Properties predicted by machine learning for possibly hypothetical materials (not simulated directly).

We ran ML-r2SCAN+rVV10 on Ru3 S4 Se2 in #42 and found that its hole mass is 1.23 m_e.

We ran ML-r2SCAN+rVV10 on Gd2 Sc4 Te9 in #51 and found that its hole mass is 0.40 m_e.

We ran ML-DFT (r2SCAN) on Ba9 Ca3 Mo4 N16 in #4 and found that its hole mass is 10.9 m_e.

When Na2 Ni1 O2 in #71 is calculated with ML-r2SCAN+U, the hole mass is 3.6 m_e.

We ran ML-r2SCAN+rVV10 on C$_{6}$H$_{10}$BTe$_{4}$N$_{3}$O$_{2}$ in #4 and found that its hole mass is 1.08 m_e.

When F9 Sb1 Sn1 Sr1 in #1 is calculated with ML-DFT (r2SCAN), the hole mass is 5.1 m_e.

We ran ML-DFT (r2SCAN) on Hf1 O6 Zr2 in #29 and found that its hole mass is 2.98 m_e.

When F6 Ge1 Li1 Rb1 in #149 is calculated with ML-DFT (r2SCAN), the hole mass is 30.9 m_e.

When Bi1 Fr1 O8 Se2 in #148 is calculated with ML-DFT (r2SCAN), the hole mass is 7.0 m_e.

When As2 In1 O8 Ta1 in #13 is calculated with ML-DFT (r2SCAN), the hole mass is 4.3 m_e.

When C$_{16}$H$_{22}$Cl$_{2}$N$_{2}$O$_{6}$HfS$_{2}$ in #2 is calculated with ML-r2SCAN+rVV10, the hole mass is 11.1 m_e.

We ran ML-r2SCAN+rVV10 on Ge14 O48 Pt7 Si3 in #65 and found that its hole mass is 2.21 m_e.